Values estimated by a neural network for materials that may not exist (not simulated directly).

Within ML-r2SCAN, without spin-orbit coupling, over all directions, Sr2MgTeO6 (space group R-3) is found to have an electron effective mass of 0.44 electron masses.
A Mg dopant on a La site in Ba2LaTaO6 (space group P2_1/c, No. 14) was studied in ML-r2SCAN with HSE06 band edges (remark: further charges may be stable), where its transition level above valence band (0/-1) equals 0.99 eV.
The (20-1) surface of PbSnTe2 (space group P21/m) was studied in ML-RPBE, where its adsorption energy of H by RPBE equals 1.15 eV.
In0.4375Ga0.5625As/AlAs0.25P0.75 on GaAs(001) was studied in ML-HSE06 with spin–orbit coupling (remark: this method failed a lab check), where its electron barrier from the first layer into the second equals 0.11 eV.